Estimates, from a fitted model

# ML-estimated high-frequency dielectric constant; ML-estimated volume per atom [Å³/atom]
Pb1.83Mg1.13Nb0.87O6.39 (Fd-3m) 5.2 12.74
CoGeF6 2.09 12.22
Ba0.94K0.06Zn2As2 12.2 23.4
Sn2.85Si0.15As4 18.5 25.2
FeNd2S4 8.0 21.5
PbAl9NaO15 2.97 11.56
In5TiZrLu3O16 4.32 12.45
SnTl2KCl7 3.25 29.3